Predictions of a model fitted to DFT for materials that may not exist.

formula  space group  system  functional  remark  result
LuBTeS2  #5  -  ML-r2SCAN and r2SCAN+rVV10  -  electronic permittivity 6.27
monolayer antimonene on Ga(010)  -  -  ML-r2SCAN+rVV10 with HSE06 band edges  this method failed a lab check  electron barrier 0.78 eV
Mg2Si(110) on orthorhombic WSe2(101)  -  -  ML-r2SCAN+rVV10  this method failed a lab check  work of separation 0.84 J/m²
Ca3SbO6  C2/m  (22-3) surface  ML-DFT-r2SCAN  -  work function 5.70 eV
TaTi7Nb7AgRu2  #157  -  ML-DFT-r2SCAN  -  plasma frequency 3.27 eV
interface of K0.5Na0.5TaO3 with CaHf0.75Ti0.25O3, pseudomorphic on NdScO3(001)  -  -  an ML model of a dielectric-dependent hybrid + spin-orbit coupling  this method failed a lab check  hole barrier from the first layer into the second 0.18 eV
Ti(0001) in contact with MnP-structured NiGe(210)  -  -  ML-r2SCAN+rVV10  this method failed a lab check  work of separation 3.81 J/m²
Hf/ZnSe(001)  -  -  ML-DFT-r2SCAN  -  interface energy -0.34 J/m²
(01-15)-oriented Sc2Cu3Ga surface  #166  -  ML-DFT-r2SCAN  -  work function 3.77 eV
SrCo4(PoO3)4Cl2  I-4  -  ML-r2SCAN+U+rVV10  -  bulk modulus 58 GPa
BaLi2Se2  #62  -  ML-r2SCAN+rVV10  -  hole mass 0.93 m_e
amorphous As36Zn10P20Se34  -  -  ML-r2SCAN with HSE06's shift  a learned potential made the glass; this method failed a lab check  estimated Tauc gap 1.29 eV